Task: estimate the ML-r2SCAN+rVV10 result for amorphous Si0.68B0.22Ca0.1O1.392N0.265 (remark: a learned potential made the glass).
Answer: density 2.4 g/cc

Q: What does ML-r2SCAN+rVV10 give for amorphous Ga2O3–In2O3–ZnO (45 mol% Ga2O3, 35.1 mol% In2O3, 19.8 mol% ZnO) (remark: a learned potential made the glass)?
A: The density is 6.0 g/cc.

Q: What does ML-r2SCAN+rVV10 give for amorphous Si0.51Hf0.38Zr0.11O0.615N0.923 (remark: a learned potential made the glass)?
A: The density is 6.1 g/cc.

Q: What does ML-r2SCAN+rVV10 give for amorphous Y0.55Bi0.45O1.091N0.273 (remark: a learned potential made the glass)?
A: The density is 6.7 g/cc.

Task: estimate the ML-r2SCAN+rVV10 result for amorphous Si0.93Ta0.07O1.357N0.452 (remark: a learned potential made the glass).
Answer: density 2.9 g/cc

Task: estimate the ML-r2SCAN meta-GGA result for amorphous Hf53Ni29P18 (remark: a learned potential made the glass).
Answer: density 11.9 g/cc

Task: estimate the ML-r2SCAN+rVV10 result for amorphous (TiO2)0.883(SrO)0.102(Ta2O5)0.015 (remark: a learned potential made the glass).
Answer: density 4.2 g/cc

Task: estimate the ML-r2SCAN+rVV10 result for amorphous Ge25As32Se43 (at.%) (remark: a learned potential made the glass).
Answer: density 4.5 g/cc

Q: What does ML-r2SCAN+rVV10 give for amorphous (Al2O3)0.57(Nb2O5)0.43 (remark: a learned potential made the glass)?
A: The density is 4.0 g/cc.

Q: What does ML-r2SCAN+rVV10 give for amorphous In88Mg8Zr4 oxide (remark: a learned potential made the glass)?
A: The density is 6.6 g/cc.

Task: estimate the ML-r2SCAN+rVV10 result for amorphous Ge7Te45Se48 (at.%) (remark: a learned potential made the glass).
Answer: density 5.0 g/cc

Q: What does ML-r2SCAN+rVV10 give for amorphous Si0.68Y0.2Al0.12O0.772N0.712 (remark: a learned potential made the glass)?
A: The density is 3.4 g/cc.